Estimated by a model fitted to DFT

| Compound | Functional | Remark | Result |
|---|---|---|---|
| hexagonal Nb2GaC (0001) on trigonal CaMg2As2 (0001) | ML-estimated r²SCAN+rVV10 | this method failed a lab check: work of separation | work per unit area to separate the interface into two free surfaces 1.76 J/m^2 |
| hexagonal Nb2GaC (0001) on cubic PrCd (111) | ML-estimated r²SCAN+rVV10 | - | work per unit area to separate the interface into two free surfaces 2.91 J/m^2 |
| cubic Cu (110) on cubic K3AuO (110) | ML-estimated r²SCAN+rVV10 | this method failed a lab check: work of separation | work per unit area to separate the interface into two free surfaces 1.23 J/m^2 |
| cubic ZnAl2O4 (110) on orthorhombic LaGaO3 (100) | ML-estimated r²SCAN+rVV10 | - | work per unit area to separate the interface into two free surfaces 3.21 J/m^2 |
| R3m NiS(11-20) on Pm-3m NbO(100) | ML-estimated r²SCAN+rVV10 | - | work per unit area to separate the interface into two free surfaces 2.95 J/m^2 |
| orthorhombic ZrSi (001) on orthorhombic SiS2 (100) | ML-estimated r²SCAN+rVV10 | this method failed a lab check: work of separation | work per unit area to separate the interface into two free surfaces 0.94 J/m^2 |
| cubic Bi2Ru2O7 (111) on trigonal SrMg2N2 (0001) | ML-estimated r²SCAN+rVV10 | this method failed a lab check: work of separation | work per unit area to separate the interface into two free surfaces 2.03 J/m^2 |
| orthorhombic CuSe2 (010) on tetragonal Cu2ZnSiTe4 (110) | ML-estimated r²SCAN+rVV10 | this method failed a lab check: work of separation | work per unit area to separate the interface into two free surfaces 0.38 J/m^2 |
| interface between Hf (0001) and zircon-structured ScPO4 (100) | ML-estimated r²SCAN+rVV10 | this method failed a lab check: a work of adhesion's change between two substrates | reversible work per unit area to separate the interface into two free surfaces 1.32 J/m^2 |
| trigonal Co2AlSi2 (11-20) on hexagonal Ti (10-10) | ML-estimated r²SCAN+rVV10 | - | work per unit area to separate the interface into two free surfaces 4.24 J/m^2 |
| hexagonal GaN (11-20) on orthorhombic Na3AgO2 (001) | ML-estimated r²SCAN+rVV10 | - | work per unit area to separate the interface into two free surfaces 1.3 J/m^2 |
| cubic Nb (110) on tetragonal ScPO4 (100) | ML-estimated r²SCAN+rVV10 | this method failed a lab check: work of separation | work per unit area to separate the interface into two free surfaces 1.32 J/m^2 |
| orthorhombic CrB (021) on hexagonal Co (10-10) | ML-estimated r²SCAN+rVV10 | - | work per unit area to separate the interface into two free surfaces 5.89 J/m^2 |
| interface between Cu3Au (111) and lithium niobate-structured LiTaO3 (10−10) | ML-estimated r²SCAN+rVV10 | this method failed a lab check: a work of adhesion's change between two substrates | reversible work per unit area to separate the interface into two free surfaces 0.85 J/m^2 |
| hexagonal WB2 (0001) on trigonal SrMg2As2 (10-11) | ML-estimated r²SCAN+rVV10 | this method failed a lab check: work of separation | work per unit area to separate the interface into two free surfaces 1.76 J/m^2 |
| P213 PtAl(110) on Pnma FeB(110) | ML-estimated r²SCAN+rVV10 | - | work per unit area to separate the interface into two free surfaces 2.74 J/m^2 |
| cubic Cu (100) on cubic Ag (111) | ML-estimated r²SCAN+rVV10 | - | work per unit area to separate the interface into two free surfaces 2.81 J/m^2 |
| hexagonal YB2 (10-11) on tetragonal Bi2O2Se (103) | ML-estimated r²SCAN+rVV10 | this method failed a lab check: work of separation | work per unit area to separate the interface into two free surfaces 2.2 J/m^2 |
| tetragonal Zr5Te4 (100) on tetragonal ZnSiAs2 (110) | ML-estimated r²SCAN+rVV10 | this method failed a lab check: work of separation | work per unit area to separate the interface into two free surfaces 0.93 J/m^2 |
| GaSe (0001) [P-6m2] on tetragonal SnO2 (100) | ML-estimated r²SCAN+rVV10 | - | work per unit area to separate the interface into two free surfaces 0.33 J/m^2 |
| Fddd Ag2SeO4(001) on F-43m SiC(111)B | ML-estimated r²SCAN+rVV10 | - | work per unit area to separate the interface into two free surfaces 4.23 J/m^2 |
| P6/mmm TaB2(0001) on Pm-3m AuZn(110) | ML-estimated r²SCAN+rVV10 | - | work per unit area to separate the interface into two free surfaces 3.85 J/m^2 |
| orthorhombic Co2Si (001) on cubic Rb2TeCl6 (100) | ML-estimated r²SCAN+rVV10 | this method failed a lab check: work of separation | work per unit area to separate the interface into two free surfaces 0.44 J/m^2 |
| tetragonal YB4 (100) on hexagonal Tb (0001) | ML-estimated r²SCAN+rVV10 | - | work per unit area to separate the interface into two free surfaces 2.99 J/m^2 |